Machine-learning estimates, not calculations

Within ML-predicted HSE06, an extra Li atom between lattice sites directly beside Nb on the Hf sublattice in monoclinic HfO2 (remark: shallow levels aren't counted) is found to have a thermodynamic charge transition level (-1/-2) from the valence band of 5.66 eV.
Within ML-HSE06, Re at a Zr site next to Sr in place of one Hf atom in HfZrO4 [Pc] (an ordered alloy) (remark: shallow levels aren't counted) is found to have a +2/+1 ionization level above the VBM of 0.55 eV.
Within ML-HSE06, Mg on Ga's site next to interstitial N in ZB GaAs (remark: shallow levels aren't counted) is found to have a transition level above valence band (-1/-2) of 1.13 eV.
Within surrogate HSE06, a F_i interstitial beside C at a Ga site in wurtzite GaN (remark: shallow levels aren't counted) is found to have a ε(+2/+1) − E_V of 0.46 eV.
The K_Ga-Na_Ga pair in crystalline InGaZnO4, with Ga and Zn ordered in rows was studied in surrogate HSE06 (remark: shallow levels aren't counted), where its -2/-3 ionization level above the VBM equals 1.99 eV.
F at a site normally held by S and one Ga atom in place of a host Mo atom side by side in 2H-MoS2 [P63/mmc] was studied in ML-HSE06 (remark: shallow levels aren't counted), where its ε(-1/-2) − E_V equals 0.5 eV.
Within ML-predicted HSE06, Te on O's site next to a vacancy of Zn in wurtzite ZnO [P63mc] (remark: shallow levels aren't counted) is found to have a transition level for +1/0 relative to the VBM of 1.16 eV.
Within ML-HSE06, a complex of Se at a site normally held by S and a single Fe atom replacing W at nearest-neighbour separation in bulk 2H-WS2 (remark: shallow levels aren't counted) is found to have a thermodynamic charge transition level (0/-2) from the valence band of 0.99 eV.
Within surrogate HSE06, Se at a site normally held by O as a nearest neighbour of W at a site normally held by Zr in monoclinic ZrO2 (remark: shallow levels aren't counted) is found to have a transition level above valence band (+6/+4) of 0.53 eV.
A complex of Be in place of one Al atom and substitutional C on the O sublattice in alpha-Al2O3 [R-3c] was studied in ML-predicted HSE06 (remark: shallow levels aren't counted), where its thermodynamic +3/+2 level above the valence band equals 2.6 eV.
Within surrogate HSE06, interstitial Cu next to a K interstitial in α-quartz SiO2 (remark: shallow levels aren't counted) is found to have a 0/-2 charge-state transition energy above the VBM of 7.54 eV.
Sb substituting for Si as a nearest neighbour of Te occupying one N site in β-Si3N4 [P63/m] was studied in ML-estimated HSE06 (remark: shallow levels aren't counted), where its +2/0 ionization level above the VBM equals 2.45 eV.
Ca on the Sn sublattice in the first coordination shell of interstitial Cl in rutile SnO2 was studied in ML-estimated HSE06 (remark: shallow levels aren't counted), where its energy of the +1/0 transition above the valence band top equals 0.64 eV.
Within estimated HSE06, a complex of a Ba_La substitution and a K_La substitution in hexagonal La2O3 (remark: shallow levels aren't counted) is found to have a 0/-1 thermodynamic level (from VBM) of 0.85 eV.
A nearest-neighbor pair of a Na interstitial and P at a Ge site in α-quartz GeO2 was studied in ML-HSE06 (remark: shallow levels aren't counted), where its position of the +2/0 level above the VBM equals 3.78 eV.
Mg on the In sublattice next to S on the O sublattice in bixbyite In2O3 was studied in estimated HSE06 (remark: shallow levels aren't counted), where its (+1/-1) level measured from the valence band maximum equals 2.14 eV.
Within surrogate HSE06, Cl on As's site next to Mo on Al's site in zinc-blende AlAs (remark: shallow levels aren't counted) is found to have a transition level for +2/+1 relative to the VBM of 0.74 eV.
Within estimated HSE06, the Ag_Si-Y_Si pair in orthorhombic Si2N2O (remark: shallow levels aren't counted) is found to have a E(+1/0) − E_VBM of 0.69 eV.
Within estimated HSE06, a nearest-neighbor pair of carbon in place of one silicon atom and aluminum substituting for hafnium in hafnon, HfSiO4 (remark: shallow levels aren't counted) is found to have a +2/+1 charge-state transition energy above the VBM of 0.22 eV.
W on Sc's site next to Zr on Sc's site in bixbyite Sc2O3 was studied in surrogate HSE06 (remark: shallow levels aren't counted), where its ε(+4/+3) − E_V equals 2.11 eV.
A vacancy of Ga next to interstitial Li in β-Ga2O3 [C2/m] was studied in estimated HSE06 (remark: shallow levels aren't counted), where its transition level above valence band (+1/0) equals 1.19 eV.
Within ML-estimated HSE06, a nearest-neighbor pair of Ti at a W site and As at a Se site in 2H-WSe2 [P63/mmc] (remark: shallow levels aren't counted) is found to have a -2/-3 level, VBM-referenced of 1.33 eV.
Within surrogate HSE06, a nearest-neighbor pair of a Li atom at an interstitial site and an As atom occupying a N site in wurtzite AlN (remark: shallow levels aren't counted) is found to have a E(+1/-1) − E_VBM of 5.21 eV.
Within surrogate HSE06, N on As's site next to interstitial Na in zinc-blende BAs (remark: shallow levels aren't counted) is found to have a transition level above valence band (+1/0) of 0.9 eV.
S on P's site next to interstitial Cr in zinc-blende InP was studied in ML-estimated HSE06 (remark: shallow levels aren't counted), where its transition level above valence band (+3/+2) equals 0 eV.
Within ML-estimated HSE06, a complex of a H_C substitution and a Na interstitial in diamond (remark: shallow levels aren't counted) is found to have a transition level above valence band (0/-2) of 2.94 eV.
A missing silicon atom next to a nitrogen atom at an interstitial site in SiGe, ordered as zinc blende (the real alloy is random) was studied in ML-predicted HSE06 (remark: shallow levels aren't counted), where its ε(+1/0) referenced to the valence band edge equals 0.11 eV.
One Sc atom in place of a host La atom in the first coordination shell of a single N atom replacing O in rhombohedral LaAlO3 was studied in surrogate HSE06 (remark: shallow levels aren't counted), where its transition level above valence band (+3/0) equals 1.5 eV.
One Mn atom in an interstitial position and Si substituting for Ti on neighbouring sites in anatase TiO2 was studied in ML-estimated HSE06 (remark: shallow levels aren't counted), where its (+4/+3) level measured from the valence band maximum equals 1.79 eV.
Ga substituting for Y next to Ti substituting for Y in bixbyite Y2O3 was studied in surrogate HSE06 (remark: shallow levels aren't counted), where its transition level above valence band (+2/+1) equals 0.52 eV.
Within ML-HSE06, the In_C-Ti_Si complex in 4H-SiC (remark: shallow levels aren't counted) is found to have a transition level above valence band (+2/+1) of 0.35 eV.
Within ML-estimated HSE06, Si on O's site next to interstitial N in tetragonal SrTiO3 (remark: shallow levels aren't counted) is found to have a thermodynamic +3/+1 level above the valence band of 2.31 eV.